Estimates for ideal, clean interfaces

* Immm Li2PdO2(011) on Pnnm RuSb2(010): surrogate r²SCAN+rVV10 ideal work of separation 0.46 J/m^2